Within ML-r2SCAN+U, Zr3SiO8 (Pmc21, No. 26) is found to have a modulus of rigidity (G) of 71 GPa.

Within ML-r2SCAN+rVV10 with HSE06 band edges, Ti3SiC2(0001) on top of triclinic HfZrO4(001) [baddeleyite (001)] (remark: this method failed a lab check) is found to have an electron barrier height of 0.76 eV.

amorphous Zr95Ge5 oxide was studied in ML-r2SCAN with HSE06's shift (remark: a learned potential made the glass; this method failed a lab check), where its predicted Tauc bandgap E_g equals 5.06 eV.

Be and Si on each other's sites in K2BeSiS4 (Fddd, No. 70) (charge: 0) was studied in ML-r2SCAN+rVV10, where its defect formation energy E_form of a closely spaced antisite pair equals 1.64 eV.

Within ML-DFT-HSE06, ZnMnS2 (zinc manganese sulfide) (I-42d, No. 122) is found to have an E_f of -1.08 eV atom⁻¹.

Within ML-DFT-r2SCAN, amorphous Ti50Si50 oxynitride with 18% N (remark: a learned potential made the glass) is found to have an energy of formation per atom of -2.57 eV atom⁻¹.

Within ML-DFT-r2SCAN, a film of Nb3Au2 on GaN(10-10) is found to have an interfacial energy of 1.07 J/m2.

Within ML-r2SCAN+rVV10, TbN(100)/RuP2(101) (remark: this method failed a lab check) is found to have an interface separation energy of 1.69 J/m2.

Na5CdS4 (sodium cadmium sulfide) (Pmmn, No. 59) was studied in ML-DFT-r2SCAN, where its effective mass of a hole (m*_h) equals 2.57 m0.

a stack of two Bi2TlTe3 monolayers was studied in ML-r2SCAN+rVV10 (remark: this method failed a lab check), where its separation work equals 0.356 J/m2.

Sb29As4Te32S35 glass was studied in ML-DFT-HSE06 (remark: a learned potential made the glass), where its predicted electronic gap not counting tail states equals 1.51 eV.

Na3YSi6O15 (C2/m, No. 12) was studied in ML-DFT-r2SCAN, where its ion-clamped dielectric constant (r²SCAN) equals 2.44.